Compound	Method	Remark	Young's modulus [GPa]
non-crystalline SiC (atomic ratio Si:C = 63:37, 2.280 g/cc)	ML-r2SCAN+rVV10	a learned potential made the glass	144
non-crystalline zirconium strontium oxide (Sr/(Zr+Sr) = 0.04)	ML-r2SCAN+rVV10	a learned potential made the glass	135
non-crystalline Al–H (83 at.% Al and 17 at.% H, 2.068 g/cc)	ML-r2SCAN+rVV10	a learned potential made the glass	83
amorphous Si69Zr17Al14 oxide	ML-r2SCAN+rVV10	a learned potential made the glass	72
non-crystalline SiYTeON (34.7 at.% Si, 4.1 at.% Y, 2 at.% Te, 18.3 at.% O and 40.8 at.% N)	ML-r2SCAN+rVV10	a learned potential made the glass	178
non-crystalline niobium hafnium oxide (Hf/(Nb+Hf) = 0.07)	ML-r2SCAN+rVV10	a learned potential made the glass	68
non-crystalline bismuth aluminum oxide (Bi₀.₅₁Al₀.₄₉O₁.₅)	ML-r2SCAN+rVV10	a learned potential made the glass	73
non-crystalline ZrYON (27.2 at.% Zr, 10 at.% Y, 49.6 at.% O and 13.2 at.% N)	ML-r2SCAN+rVV10	a learned potential made the glass	135
non-crystalline tantalum germanium titanium oxide (Ge/(Ta+Ge+Ti) = 0.41, Ti/(Ta+Ge+Ti) = 0.1)	ML-r2SCAN+rVV10	a learned potential made the glass	76
non-crystalline As–Se (55 at.% As and 45 at.% Se)	ML-r2SCAN+rVV10	a learned potential made the glass	16.6
amorphous Hf52W29Ba19 oxide	ML-r2SCAN+rVV10	a learned potential made the glass	70
amorphous Al40Co50B10	ML-r²SCAN	a learned potential made the glass; the modulus is about 15% above a fully relaxed glass's	164
a-GaInSb (atomic ratio Ga:In:Sb = 70:10:20)	ML-r2SCAN+rVV10	a learned potential made the glass	56
non-crystalline W–C (33 at.% W and 67 at.% C, 2.352 g/cc)	ML-r2SCAN+rVV10	a learned potential made the glass	288
amorphous 49HfO2–43ZrO2–8TiO2 (mol%)	ML-r2SCAN+rVV10	a learned potential made the glass	143
non-crystalline Ta–Fe–Si (20 at.% Ta, 9 at.% Fe and 71 at.% Si)	ML-r²SCAN	a learned potential made the glass; the modulus is about 15% above a fully relaxed glass's	144
non-crystalline titanium strontium yttrium oxide (Sr/(Ti+Sr+Y) = 0.27, Y/(Ti+Sr+Y) = 0.06)	ML-r2SCAN+rVV10	a learned potential made the glass	93
non-crystalline Nb–As–Se (12 at.% Nb, 37 at.% As and 51 at.% Se)	ML-r2SCAN+rVV10	a learned potential made the glass	20.5
amorphous Ga57Sb43 oxide	ML-r2SCAN+rVV10	a learned potential made the glass	106
amorphous La46Mg32Te22 oxide	ML-r2SCAN+rVV10	a learned potential made the glass	74
amorphous Hf70Sr30 oxynitride with 28% N	ML-r2SCAN+rVV10	a learned potential made the glass	109
amorphous Si46Na24Te18Al12 oxide	ML-r2SCAN+rVV10	a learned potential made the glass	51.8
non-crystalline In–As–S (37 at.% In, 38 at.% As and 25 at.% S)	ML-r2SCAN+rVV10	a learned potential made the glass	44.1
non-crystalline Ca–Ge–B (34 at.% Ca, 23 at.% Ge and 43 at.% B, 2.698 g/cc)	ML-r2SCAN+rVV10	a learned potential made the glass	102